# Machine-learning estimates for materials that may not exist

When a solid solution of germanium in tungsten at a temperature of 500 K is calculated with ML-r²SCAN, the free energy of segregation to grain boundaries is -1.52 eV.